Rough figures, taken from calculations and perturbed at random.

Property: solute-vacancy binding energy (positive if they attract); system: Ni migration by the vacancy mechanism in Rh (Fm-3m, fcc, on Rh's site, paired with a vacancy of Rh); approximate r2SCAN value: about -0.07 eV.
Entry for the Cd0.6875Mg0.3125S0.625Te0.375–GaSb heterointerface on ZnTe(110) (remark: this method failed a lab check: barrier for electrons): approximate HSE06+SOC electron barrier from the first layer into the second = 0.1 eV.
For Nb2O5(100) on a Ba3V2O8(0001) substrate, we find the approximate r2SCAN+rVV10 with HSE06 band edges valence offset (film less substrate) to be about -0.88 eV.
Result for the Si0.5Ge0.5/Ge(001) interface containing O interstitials (impurity sheet density 1.55×10¹⁴ cm⁻²) (remark: the alloy is an ordered stand-in), approximate r2SCAN level, shift of the band offsets (Si0.5Ge0.5 less Ge): 0.06 eV.
